Surrogate-model predictions

{"formula": "alpha-Al2O3", "sg": "R-3c", "case": "Ca_Al substitutional defect in the first coordination shell of the S_O substitutional defect", "xc": "ML-predicted HSE06", "energy lowering upon pairing, Ca_Al(-1) + S_O(+2) → Ca_Al–S_O(+1) [eV]": 1.78}
{"formula": "β-Ga2O3", "case": "C_O substitutional defect with O at an interstitial site as its nearest neighbour", "xc": "estimated HSE06", "reaction energy gain for C_O(0) + O_i(0) → C_O–O_i(0) [eV]": 2.03}
{"formula": "SiC", "sg": "P63mc", "case": "diffusing N interstitials in charge state +1, 4H", "xc": "surrogate r2SCAN", "migration barrier [eV]": 2.41}
{"formula": "crystalline InGaZnO4, with Ga and Zn ordered in rows", "case": "Ca on Ga's site next to a vacancy of Zn", "xc": "estimated HSE06", "binding energy (positive if they attract) (Ca_Ga(-1) + v_Zn(-2) → Ca_Ga–v_Zn(-3)) [eV]": -0.53}
{"formula": "ZrSiO4", "sg": "I41/amd", "case": "nearest-neighbor pair of Re in place of one Zr atom and Cl in place of one O atom", "xc": "ML-HSE06", "remark": "shallow levels aren't counted", "transition level above valence band (+4/+3) [eV]": 1.6}
{"formula": "cubic Sc2O3", "sg": "Ia-3", "case": "vacancy left by a missing O atom and Hf on the Sc sublattice on neighbouring sites", "xc": "ML-estimated HSE06", "remark": "shallow levels aren't counted", "-1/-2 charge-state transition energy above the VBM [eV]": 5.61}
{"formula": "monoclinic HfO2", "case": "0 state of vacancy-assisted Te on O sites (with V_O)", "xc": "ML-estimated r2SCAN", "migration enthalpy [eV]": 3.29}
{"formula": "beta-Si3N4", "case": "complex of the Sc-on-Si substitution and Ge on the Si sublattice at nearest-neighbour separation", "xc": "ML-HSE06", "remark": "shallow levels aren't counted", "location of ε(+1/0) above the valence band edge [eV]": 0.05}
{"formula": "GaN", "case": "Zr_Ga–V_Ga complex, q = -2, wurtzite", "xc": "ML-HSE06", "rate-limiting migration barrier [eV]": 2.44}
{"formula": "diamond cubic Si", "sg": "Fd-3m", "case": "nearest-neighbor pair of a Mn atom at an interstitial site and interstitial Mn", "xc": "estimated HSE06", "binding energy in the neutral charge state [eV]": 1.13}
{"formula": "wurtzite AlN", "case": "Sc at a site normally held by Al in the first coordination shell of the As-on-N substitution", "xc": "ML-predicted HSE06", "binding energy when E_F lies at mid-gap [eV]": -0.05}
{"formula": "cubic diamond (C)", "case": "one Pd atom in place of a host C atom and Sn on the C sublattice side by side", "xc": "ML-predicted HSE06", "remark": "shallow levels aren't counted", "transition level above valence band (+2/+1) [eV]": 0.45}
{"formula": "alpha-quartz SiO2", "sg": "P3221", "case": "single Ba atom replacing Si adjacent to a single Zr atom replacing Si", "xc": "surrogate HSE06", "binding energy for E_F pinned at mid-gap [eV]": 0.23}
{"formula": "anatase TiO2", "sg": "I41/amd", "case": "first-neighbour pair formed by a single O vacancy and the Cu_Ti substitutional defect", "xc": "ML-estimated HSE06", "binding energy of the neutral pair [eV]": 5.54}
{"formula": "monoclinic ZrO2", "sg": "P21/c", "case": "nearest-neighbor pair of a N interstitial and Al at a Zr site", "xc": "surrogate HSE06", "complex binding energy with E_F at the host's own trapped hole's level [eV]": 2.26}
{"formula": "hexagonal La2O3", "case": "Cl on O's site next to interstitial Be", "xc": "estimated HSE06", "charge-conserving binding energy for Cl_O(+3) + Be_i(+2) → Cl_O–Be_i(+5) [eV]": -0.61}